1. YSb7O16 in P21/c: ML-r²SCAN+U (remark: without LO-TO splitting) ω_max(Γ) 808 cm-1
2. CaMo(AlO3)2 in R-3: ML-r²SCAN+U (remark: without LO-TO splitting) ω_max(Γ) 784 cm-1